Estimated by a model fitted to DFT

ML-estimated HSE06 gives Al on Hf's site next to Mn on Hf's site in HfZrO4 [Pc] (an ordered alloy) an association energy for (Al_Hf–Mn_Hf)′′ from Al_Hf′ + Mn_Hf′ (isolated defects minus complex) of 0.07 eV.
surrogate HSE06 predicts that Ba on Zn's site next to Sc on Zn's site in InGaZnO4 [P2/m] (an ordered alloy) has an association energy for neutral defects (isolated defects minus complex) of 0.16 eV.
ML-estimated HSE06 predicts that Cd on Zr's site next to Si on Zr's site in monoclinic ZrO2 [P21/c] has an association energy for neutral defects (isolated defects minus complex) of 0.96 eV.
surrogate HSE06 predicts that a sodium–aluminum defect pair (Na_i–Al_Hf) in o-HfO2 [Pca21] has an association energy for (Al_Hf–Na_i)^{×} from Al_Hf′ + Na_i^{•} (isolated defects minus complex) of 0.9 eV.
ML-HSE06 predicts that a fluorine–carbon defect pair (F_i–C_Cu) in cuprite (Cu2O) has an association energy for (C_Cu–F_i)^{×} from C_Cu^{•} + F_i′ (isolated defects minus complex) of 1.46 eV.
ML-estimated HSE06 gives Ag on B's site next to Y on B's site in cubic BAs [F-43m] an association energy for neutral defects (isolated defects minus complex) of 0.55 eV.
surrogate HSE06 predicts that Ni on Ti's site next to a vacancy of Ti in anatase TiO2 [I41/amd] has an association energy for (Ni_Ti–V_Ti)^{•} from Ni_Ti^{×} + V_Ti^{×} + h⁺ (isolated defects minus complex) of 0.97 eV.
ML-estimated HSE06 gives a vacancy–silver defect pair (V_N–Ag_Ga) in alpha-GaN an association energy for (Ag_Ga–V_N)^{•} from Ag_Ga^{×} + V_N^{•} (isolated defects minus complex) of 2.57 eV.
ML-estimated HSE06 predicts that a nitrogen–gallium defect pair (N_O–Ga_Be) in wurtzite BeO [P63mc] has an association energy for (Ga_Be–N_O)^{•} from Ga_Be^{•} + N_O^{×} (isolated defects minus complex) of 0.29 eV.
ML-estimated HSE06 gives a carbon–tellurium defect pair (C_i–Te_N) in sinoite (Si2N2O) an association energy for neutral defects (isolated defects minus complex) of 2.97 eV.
ML-estimated HSE06 predicts that a carbon–germanium defect pair (C_i–Ge_Ga) in zincblende GaAs [F-43m] has an association energy for neutral defects (isolated defects minus complex) of 0.87 eV.
ML-predicted HSE06 gives K on Al's site next to Zr on Al's site in wurtzite AlN [P63mc] an association energy for neutral defects (isolated defects minus complex) of 3.83 eV.